Neural-network predictions for possibly hypothetical materials (not simulated directly):

Crystal & Functional & Remark & Schottky barrier height for electrons [eV] \\
\hline
1L-SnO in contact with AuIn₂(111) & ML-r2SCAN+rVV10 with HSE06 band edges & this method failed a lab check & 1.7 \\
1L-Bi₂Se₃ in contact with Ta₂Se & ML-r2SCAN+rVV10 with HSE06 band edges & this method failed a lab check & -0.8 \\